Machine-learning estimates, not calculations

[estimated HSE06] HfO2 (Pca21), interstitial H next to interstitial Li (remark: shallow levels aren't counted): transition level above valence band (0/-2) = 5.56 eV
[ML-HSE06] monoclinic ZrO2, arsenic on the oxygen site next to yttrium on the zirconium site: binding energy (attraction positive) for As_O(+3) + Y_Zr(-1) → As_O–Y_Zr(+2) = 0.94 eV
[estimated HSE06] zinc-blende GaAs (F-43m), Fe_Ga substitution next to silicon in place of one arsenic atom (remark: shallow levels aren't counted): 0/-1 ionization level above the VBM = 0.2 eV